Machine-learning estimates, not calculations

Within ML-HSE06, the first-neighbour pair formed by a single Ca atom replacing Si and the Ti_Si substitutional defect in β-Si3N4 is found to have a binding energy for all-neutral constituents of 0.59 eV.
A complex of one F atom in place of a host N atom and the C-on-N substitution at nearest-neighbour separation in wurtzite GaN was studied in ML-HSE06, where its binding energy for C_N(-1) + F_N(+2) → C_N–F_N(+1) equals 1.12 eV.
Within ML-estimated HSE06, Cl on C's site next to Pd on Si's site in zinc-blende SiC is found to have an energy gain upon Cl_C(+1) + Pd_Si(-1) → Cl_C–Pd_Si(0) of 2.97 eV.
A Si_Al substitution next to a W_Al substitution in wurtzite AlN in P63mc was studied in ML-predicted HSE06 (remark: shallow levels aren't counted), where its transition level above valence band (0/-1) equals 4.92 eV.
Within ML-estimated HSE06, a complex of a Ba_Hf substitution and a Li_Hf substitution in monoclinic HfO2 in P21/c is found to have a binding energy associated with Ba_Hf(-2) + Li_Hf(-1) → Ba_Hf–Li_Hf(-3) of 1.66 eV.
The first-neighbour pair formed by Ga occupying one Al site and Li substituting for Al in α-Al2O3 was studied in surrogate HSE06 (remark: shallow levels aren't counted), where its thermodynamic charge transition level (-1/-2) from the valence band equals 1.5 eV.
The +4 state of Pt_int in YF3 in Pnma (orthorhombic) was studied in ML-r2SCAN, where its migration enthalpy equals 2.41 eV.
Lu(i) in the +3 charge state in α-quartz SiO2 was studied in ML-predicted r2SCAN, where its energy barrier for diffusion (excluding formation) equals 0.73 eV.
A nearest-neighbor pair of substitutional Si on the Al sublattice and a Cl_As substitution in zinc-blende AlAs in F-43m was studied in surrogate HSE06 (remark: shallow levels aren't counted), where its 0/-1 ionization level above the VBM equals 1.9 eV.
Within estimated HSE06, a complex of Sr in place of one Zr atom and a missing Zr atom in monoclinic ZrO2 is found to have a defect-pair binding energy for Sr_Zr(-2) + v_Zr(-4) → Sr_Zr–v_Zr(-6) of -0.84 eV.
A single Cu atom replacing In in the first coordination shell of the W-on-In substitution in zinc-blende InP was studied in ML-estimated HSE06 (remark: shallow levels aren't counted), where its transition level for +1/0 relative to the VBM equals 0.77 eV.
Within ML-HSE06, a nearest-neighbor pair of an Y atom occupying an Al site and C substituting for La in rhombohedral LaAlO3 in R-3c is found to have a binding energy of the complex formed via C_La(-5) + Y_Al(0) → C_La–Y_Al(-5) of 0.98 eV.
Arsenic hopping via vacancies in TiO2 in I41/amd (anatase, on O's site, paired with a vacancy of O, charge +1) was studied in ML-estimated HSE06, where its migration barrier equals 2.23 eV.
The -1 state of diffusing Co interstitials in bixbyite Y2O3 was studied in surrogate r2SCAN, where its hopping barrier for long-range diffusion equals 1.17 eV.
The Zr-on-Sc substitution next to one N atom in an interstitial position in bixbyite Sc2O3 was studied in ML-HSE06, where its pair binding energy for a Fermi level at mid-gap equals 0.64 eV.
Li on B's site next to Sn on B's site in cubic BN was studied in ML-HSE06, where its neutral-state association energy equals 5.69 eV.
Ca at a site normally held by Mo and Re at a site normally held by Mo on neighbouring sites in bulk 2H-MoS2 was studied in estimated HSE06 (remark: shallow levels aren't counted), where its 0/-1 level, VBM-referenced equals 0.21 eV.
Within estimated HSE06, the first-neighbour pair formed by Al on the Ga sublattice and Sb at a site normally held by Ga in 3C-GaP (remark: shallow levels aren't counted) is found to have a transition level above valence band (+2/0) of 1.26 eV.
Within estimated r2SCAN, interstitial Mn atoms in charge state +4 in crystalline InGaZnO4, with Ga and Zn ordered in rows is found to have a rate-limiting migration barrier of 1.36 eV.
Ti substituting for C next to interstitial C in C in Fd-3m was studied in estimated HSE06, where its binding energy for E_F pinned at mid-gap equals 2.56 eV.
The In_Zr-Ta_Si pair in zircon (ZrSiO4) was studied in ML-HSE06, where its complex binding energy, In_Zr(0) + Ta_Si(+1) → In_Zr–Ta_Si(+1) equals 0.21 eV.
Zr on the Hf sublattice and the B-on-Hf substitution side by side in hafnon, HfSiO4 was studied in ML-HSE06 (remark: shallow levels aren't counted), where its thermodynamic charge transition level (-2/-3) from the valence band equals 6.34 eV.
Within ML-predicted HSE06, Bi on the Si site paired with a Cl interstitial in silicon is found to have a E_B (neutral) of 0.58 eV.
Within surrogate HSE06, P on Hf's site next to a vacancy of O in Hf0.5Zr0.5O2 in hafnia's polar orthorhombic form, with Hf and Zr in alternate (001) planes is found to have a pair binding energy at total charge +1 of 1.07 eV.